Machine-learning estimates, not calculations

| compound | functional | W_sep [J m-2] |
|---|---|---|
| Fm-3m RbBr(100) on P4/nmm LiOH(001) | ML-predicted r2SCAN+rVV10 | 0.3 |
| MnBi(10-10) [P63/mmc] deposited on YGe(010) [Cmcm] | ML-predicted r2SCAN+rVV10 | 1.4 |
| BaBiO3(111) [C2/m] deposited on InP(110) [F-43m] | ML-predicted r2SCAN+rVV10 | 1.9 |
| TiSb2(101) [I4/mcm] deposited on YSi2(10-10) [P6/mmm] | ML-predicted r2SCAN+rVV10 | 1.4 |